Estimates, from a fitted model

RT ML-estimated band gap of RbGdTe<sub>2</sub>: 2.13 electron volts
It is known that CsSi<sub>2</sub>FeO<sub>6</sub> has an ML-estimated band gap energy of 3.05 eV.
<!-- LaBi0.2P0.8SSeO ML-estimated band gap: 2.14 eV -->
Update: Sr3In0.08Ga1.92P4 ML-estimated band gap is 1.33 electron volts.